Estimated by a model fitted to DFT

estimated HSE06 predicts that the P_O-O_i complex in alpha-quartz SiO2 in P3221 has a charge-conserving binding energy for P_O(+1) + O_i(+1) → P_O–O_i(+2) of 4.76 eV.
ML-estimated HSE06 predicts that a single As atom replacing Si adjacent to substitutional Ti on the Si site in β-Si3N4 (remark: shallow levels aren't counted) has a E(-1/-2) − E_VBM of 4.14 eV.
ML-estimated HSE06 predicts that a complex of Al at a site normally held by Hf and Mg occupying one Zr site at nearest-neighbour separation in Hf0.5Zr0.5O2 in hafnia's polar orthorhombic form, with Hf and Zr in alternate (001) planes (remark: shallow levels aren't counted) has a transition level below conduction band (-1/-3) of 3.9 eV.
ML-predicted HSE06 predicts that a complex of tellurium substituting for nitrogen and a vacant gallium site in wurtzite GaN in P63mc has a binding energy of the neutral pair of 5.98 eV.
ML-estimated r2SCAN predicts that Se_i [0] in Ge (diamond-cubic) has a rate-limiting migration barrier of 1.2 eV.
surrogate HSE06 predicts that interstitial fluorine next to interstitial fluorine in 3C-SiC (remark: shallow levels aren't counted) has a transition level above valence band (+2/0) of 0.53 eV.
surrogate HSE06 predicts that a vacancy of Si next to interstitial N in diamond cubic Si in Fd-3m has a binding energy (positive if they attract) (Fermi level at mid-gap) of 2.83 eV.
surrogate HSE06 predicts that calcium replacing a hafnium atom next to substitutional phosphorus on the hafnium sublattice in HfO2 in Pca21 (remark: shallow levels aren't counted) has a transition level below conduction band (-3/-5) of 0.67 eV.
ML-estimated HSE06 predicts that Ge on Al's site next to P on O's site in alpha-Al2O3 has a complex binding energy for total charge +2 of 0.29 eV.
surrogate HSE06 predicts that substitutional S on the O site and a single Cu interstitial side by side in hexagonal La2O3 in P-3m1 (remark: shallow levels aren't counted) has a ε(+6/+5) above the valence band maximum of 1.07 eV.
surrogate HSE06 gives an empty Al lattice site in the first coordination shell of one La atom in place of a host Al atom in wurtzite AlN in P63mc a fixed-charge binding energy for La_Al(0) + v_Al(-1) → La_Al–v_Al(-1) of 1.08 eV.
surrogate HSE06 predicts that Te substituting for O paired with a vacancy on the Zr site in monoclinic ZrO2 (remark: shallow levels aren't counted) has a (0/-2) level measured from the valence band maximum of 2.49 eV.
ML-predicted r2SCAN gives Cl_P–V_P pair carrying total charge +3 in zinc-blende InP a rate-limiting migration barrier of 2.22 eV.
ML-HSE06 predicts that one Cu atom in an interstitial position and Al substituting for Si on neighbouring sites in Si2N2O in Cmc21 has a reaction energy gain for Al_Si(-1) + Cu_i(+1) → Al_Si–Cu_i(0) of 1.12 eV.
surrogate r2SCAN predicts that Ni_Co + V_Co complex in CoSi2 (fluorite-type) has a migration energy of 2.63 eV.
estimated HSE06 gives Sn occupying one Ge site directly beside a single Ca atom replacing Si in zinc-blende SiGe in F-43m (an ordered alloy) a fixed-charge binding energy for Ca_Si(-1) + Sn_Ge(0) → Ca_Si–Sn_Ge(-1) of 0.16 eV.
estimated HSE06 predicts that a complex of substitutional indium on the copper sublattice and sodium replacing a copper atom in Cu2O in Pn-3m has a pair binding energy for a Fermi level at the conduction band's bottom of 0.06 eV.
ML-estimated HSE06 gives the C-on-Ga substitution with an interstitial H atom as its nearest neighbour in β-Ga2O3 (remark: shallow levels aren't counted) a +2/0 level below the conduction band minimum of 0.51 eV.
ML-estimated HSE06 gives Mg occupying one Mo site as a nearest neighbour of one Re atom in place of a host Mo atom in 2H-MoS2 a binding energy (positive if they attract) (Mg_Mo(-3) + Re_Mo(0) → Mg_Mo–Re_Mo(-3)) of 0.66 eV.
estimated HSE06 predicts that Zr on Zn's site next to interstitial C in wurtzite ZnO (remark: shallow levels aren't counted) has a ε(+3/+2) referenced to the valence band edge of 0.53 eV.
ML-estimated HSE06 predicts that Se occupying one O site and substitutional Mg on the In site on neighbouring sites in bixbyite In2O3 has a binding energy (positive if they attract) (Fermi level at the conduction band's bottom) of 0.24 eV.
ML-predicted HSE06 predicts that the As interstitial in the +1 charge state in TiO2 in I41/amd (anatase) has a rate-limiting migration barrier of 1.02 eV.
surrogate HSE06 predicts that a complex of substitutional carbon on the germanium sublattice and sodium on the germanium site in rutile GeO2 has a binding energy (positive if they attract) (C_Ge(0) + Na_Ge(-3) → C_Ge–Na_Ge(-3)) of 0.97 eV.
ML-r2SCAN gives interstitial As diffusion in C in Fd-3m (diamond-cubic, charge +3) an activation energy for migration of 4 eV.